- orthorhombic BaNi₄Sn (Cmmm, No. 65): ML-r2SCAN meta-GGA r.m.s. Fermi speed 2.78 ×10⁵ m/s
- Pd4GaSb5 (C2/m): ML-r2SCAN meta-GGA r.m.s. Fermi speed 6.36 ×10⁵ m/s
- monoclinic Hf₄Ta₅Nb₁₅O₂₀ (Pm, No. 6): ML-r2SCAN meta-GGA r.m.s. Fermi speed 3.81 ×10⁵ m/s
- Ca4IrPt2 (R-3m): ML-r2SCAN meta-GGA r.m.s. Fermi speed 4.99 ×10⁵ m/s
- rhombohedral MgPdF₂ (R-3m, No. 166): ML-r2SCAN+U+rVV10 r.m.s. Fermi speed 5.40 ×10⁵ m/s
- orthorhombic V₂Rh₅Ge (Pbam, No. 55): ML-r2SCAN meta-GGA r.m.s. Fermi speed 1.76 ×10⁵ m/s
- tetragonal Ru₂ScGa (P4/mmm, No. 123): ML-r2SCAN meta-GGA r.m.s. Fermi speed 4.84 ×10⁵ m/s
- tetragonal Sc₈AlCuIrRu₄Rh (P4/mmm, No. 123): ML-r2SCAN meta-GGA r.m.s. Fermi speed 5.38 ×10⁵ m/s
- monoclinic Sr₂Pd₆SiSc (C2/m, No. 12): ML-r2SCAN meta-GGA r.m.s. Fermi speed 4.77 ×10⁵ m/s
- monoclinic Co₆Zn₅Ge (P2/m, No. 10): ML-r2SCAN meta-GGA r.m.s. Fermi speed 4.46 ×10⁵ m/s
- tetragonal RhMgZn₂ (P4/mmm, No. 123): ML-r2SCAN meta-GGA r.m.s. Fermi speed 7.68 ×10⁵ m/s
- trigonal Ti₁₀Al₄InP₇ (P-3m1, No. 164): ML-r2SCAN meta-GGA r.m.s. Fermi speed 2.85 ×10⁵ m/s
- rhombohedral Sc₂MgPd₄Zn (R-3m, No. 166): ML-r2SCAN meta-GGA r.m.s. Fermi speed 6.53 ×10⁵ m/s
- tetragonal Mn₂Co₃Ir₃ (P-4m2, No. 115): ML-r2SCAN meta-GGA r.m.s. Fermi speed 3.16 ×10⁵ m/s
- Sr2LaCo4Ga2 (P-3m1): ML-r2SCAN meta-GGA r.m.s. Fermi speed 3.92 ×10⁵ m/s
- tetragonal Y₁₂In₁₀Ga₅ (I4mm, No. 107): ML-r2SCAN meta-GGA r.m.s. Fermi speed 2.78 ×10⁵ m/s